Estimates, from a fitted model

# ML-estimated Debye temperature [K]
Zn<sub>2</sub>Pt is 270
NaTa<sub>3</sub>Bi<sub>2</sub>AsS<sub>7</sub> is 210
Li<sub>7</sub>Al<sub>2</sub> is 390
SeGe<sub>3</sub> is 230
CuTe3.96Ir2S0.04 is 160
T2-Nb<sub>5</sub>SiB<sub>2</sub> is 560
GaLaTaSnMo5 is 330
Co₂CeB₆ is 690